# ML estimates for real and hypothetical materials

compound	space group	method	result
MoCs₂F₆	P3̄m1	ML-r2SCAN+U	ΔE to next CB (same spin) 2.30 eV
CN	Pnnm	ML-r2SCAN shifted to the HSE06 gap	Abbe number (ν_d) 56.2
Bi₂YK₃Se₆	C2/m	ML-r2SCAN+rVV10	energy offset of the second conduction band from the first 0.48 eV
Ti₁₀Zr₅Ho₅Te₄P₄	Imm2	ML-r²SCAN	V/N 20.2 Å3/atom
InPt₉Cr₂	P4/mmm	ML-r²SCAN	density of states at the Fermi energy including spin-orbit interaction 1.05 per eV per atom
CaLa2Nb6Pd9	P-1	ML-r²SCAN	Young modulus 110 GPa
MgIrSr	Pnma	ML-r²SCAN	SOC-corrected formation energy -0.28 eV atom⁻¹
FeIn₇Nb₈Mn	Cmmm	ML-r²SCAN	magnetization 0.003 T
Rh₄NiMn₄Ce	F4̄3m	ML-r²SCAN	magnetization 1.228 T
Na4CdSi2S6	C2	ML-r²SCAN	largest longitudinal piezoelectric charge coefficient 3.3 pC/N
Ru₂Pd₃Y	P4/mmm	ML-r²SCAN	P-wave velocity V_P 5.06 km s⁻¹
Nb₃YRa₄O₁₂	R3̄m	ML-r²SCAN	unscreened Drude plasma energy 2.08 eV